Surrogate-model predictions

monoclinic HfO2 (P21/c), Al incorporated on the Hf sublattice paired with interstitial Co (Al_Hf–Co_i) by estimated DFT-HSE06 (remark: shallow levels aren't counted) -> transition level below conduction band (-1/-2) 0.33 eV
Si, interstitial Fe paired with interstitial H (Fe_i–H_i) by ML-estimated DFT-HSE06 (remark: shallow levels aren't counted) -> transition level below conduction band (+1/0) 1.09 eV
molybdenite (MoS2) (P63/mmc), Nb incorporated on the Mo sublattice paired with Sr incorporated on the Mo sublattice (Nb_Mo–Sr_Mo) by ML-predicted DFT-HSE06 (remark: shallow levels aren't counted) -> transition level below conduction band (0/-1) 1.22 eV
m-ZrO2, Mg incorporated on the Zr sublattice paired with interstitial Ni (Mg_Zr–Ni_i) by ML-estimated DFT-HSE06 (remark: shallow levels aren't counted) -> transition level below conduction band (-1/-2) 1.49 eV
alpha-quartz SiO2, Lu incorporated on the Si sublattice paired with interstitial F (Lu_Si–F_i) by estimated DFT-HSE06 (remark: shallow levels aren't counted) -> transition level below conduction band (0/-1) 5.52 eV
AlN, Si incorporated on the Al sublattice paired with Sn incorporated on the Al sublattice (Si_Al–Sn_Al) by ML-DFT-HSE06 (remark: shallow levels aren't counted) -> transition level below conduction band (0/-2) 0.18 eV
4H-SiC (P63mc), Cl incorporated on the Si sublattice paired with the C vacancy (Cl_Si–V_C) by surrogate DFT-HSE06 (remark: shallow levels aren't counted) -> transition level below conduction band (+1/0) 1.27 eV
C-type Y2O3, Cu incorporated on the Y sublattice paired with Ge incorporated on the Y sublattice (Cu_Y–Ge_Y) by ML-predicted DFT-HSE06 (remark: shallow levels aren't counted) -> transition level below conduction band (+1/0) 4.24 eV
ZnO, C incorporated on the O sublattice paired with Li incorporated on the Zn sublattice (C_O–Li_Zn) by ML-estimated DFT-HSE06 (remark: shallow levels aren't counted) -> transition level below conduction band (+4/+3) 1.9 eV
GaN, Sb incorporated on the Ga sublattice paired with W incorporated on the Ga sublattice (Sb_Ga–W_Ga) by ML-predicted DFT-HSE06 (remark: shallow levels aren't counted) -> transition level below conduction band (+4/+3) 2.27 eV
monoclinic ordered Hf0.5Zr0.5O2 (Pc), C incorporated on the O sublattice paired with Re incorporated on the Zr sublattice (C_O–Re_Zr), chemically ordered alloy by estimated DFT-HSE06 (remark: shallow levels aren't counted) -> transition level below conduction band (0/-1) 1.94 eV
MgO (Fm-3m), Ga on Mg's site next to Re on Mg's site by ML-DFT-HSE06 (remark: shallow levels aren't counted) -> transition level below conduction band (+4/+3) 4.8 eV
tetragonal GeO2, C incorporated on the Ge sublattice paired with C incorporated on the Ge sublattice (C_Ge–C_Ge) by estimated DFT-HSE06 (remark: shallow levels aren't counted) -> transition level below conduction band (+1/0) 2.96 eV
β-Ga2O3, P incorporated on the Ga sublattice paired with interstitial Cr (P_Ga–Cr_i) by estimated DFT-HSE06 (remark: shallow levels aren't counted) -> transition level below conduction band (+3/+2) 1.48 eV
bixbyite In2O3, Na incorporated on the In sublattice paired with Ti incorporated on the In sublattice (Na_In–Ti_In) by ML-DFT-HSE06 (remark: shallow levels aren't counted) -> transition level below conduction band (0/-1) 1.87 eV
beta-Si3N4 (P63/m), interstitial H paired with interstitial vanadium by estimated DFT-HSE06 (remark: shallow levels aren't counted) -> transition level below conduction band (+3/+2) 4.4 eV